Estimates, from a fitted model

GaSi0.8Ge0.2AgS4? ML-estimated bandgap is 2.7 eV.
Ti0.08Co0.92CO3? ML-estimated bandgap is 3.5 eV.
SrTa0.3Nb5.7O16 [Amm2, No. 38]? ML-estimated bandgap is 3.5 eV.
Rb3Ho3P4O16? ML-estimated bandgap is 6.6 eV.
Cd2H16C4O15Se [C2/c, No. 15]? ML-estimated bandgap is 4.1 eV.
NaCaGaSe3? ML-estimated bandgap is 2.5 eV.
MoS1.86Se0.14? ML-estimated bandgap is 1.4 eV.
SnCl1.85I0.15? ML-estimated bandgap is 3.9 eV.